DyRhSb (Pnma), (101) surface
functional: ML-BEEF-vdW, on RPBE's structures
ΔE_OOH* (BEEF-vdW): 1.89 eV